Estimates, from a fitted model

# ML-estimated bandgap [eV]; ML-estimated Debye characteristic temperature [K]; ML-estimated enthalpy of formation ΔH_f [eV per atom]; ML-estimated elastic modulus E [GPa]
Ba₂H₈HfO₈ (P2₁/c) is 5.24, 320, -2.0, 54
Pr(AlS₂)₃ is 2.89, 340, -1.6, 74
SrMg₂P₁.₉₄Sb₀.₀₆ is 1.98, 420, -1.1, 99
In₁.₅Cu₀.₉₈Se₂.₀₂ (P1) is 1.04, 210, -0.49, 52
BaCu₂SnSe₃.₇₅S₀.₂₅ is 1.59, 220, -0.9, 53
Hf₀.₉₂Ga₀.₀₈Se₃ (P2₁/m) is 1.02, 200, -1.2, 55
KSr(BO2)3 is 5.65, 370, -2.8, 57
Zn3Si9N14 is 4.81, 810, -1.1, 307
NaSr₂Nd₂Fe₂N₅ is 0.97, 340, -1.0, 117
Sr₃LiPS₆ is 3.32, 290, -1.7, 58
In1.78Cu0.22Se2.5 is 1.23, 180, -0.59, 42.3
Sm₀.₁₅Tb₃.₈₅TiSe₄O₄ (C2/m) is 0.25, 280, -2.9, 100
Ca(BiS2)2 is 1.21, 220, -0.9, 54
Cu₂Se₀.₈₅S₀.₁₅ is 1.37, 190, -0.20, 43.3
Ir₀.₁Cr₀.₉O₂ is 0.62, 650, -2.0, 253
MnP₀.₁Sb₁.₉BaS₅ is 1.60, 210, -0.9, 40.6
Lu₀.₉₁Eu₀.₀₉PO₄ (I4₁/amd) is 8.30, 480, -3.4, 176
CsP is 1.25, 140, -0.55, 19.6
Tl0.69In0.8Sn0.31Se2 is 1.63, 150, -0.54, 34.3
Ga₃ReO₈ is 2.87, 520, -1.9, 213
HfMg0.62Ni0.38N2 is 1.90, 490, -1.5, 304
Ga₃GeAg₃S₈ is 2.60, 250, -0.62, 56
SrCoOF is 1.62, 330, -2.6, 109
Sb2S0.06Se2.94 is 1.15, 170, -0.26, 34.6
NaEr(MoO4)2 is 3.81, 340, -2.5, 83
CsGe2F7 is 6.20, 220, -2.7, 34.0
SrAg₇P₃S₁₂ is 2.54, 210, -0.49, 38.4
NiAu₂O₄ is 1.74, 290, -0.46, 126
Al0.29In0.71P is 2.08, 340, -0.47, 95
Mn₁.₉₄Bi₀.₀₆SiO₄ is 4.62, 510, -2.5, 130
BaSb is 0.49, 180, -1.1, 42.9
Bi₂PdSe₅ is 0.46, 150, -0.31, 36.6